a-Si₄₉C₂₇H₁₉O₅ (2.209 g/cm3) | ML-r2SCAN (remark: a learned potential made the glass) | static dielectric constant: 10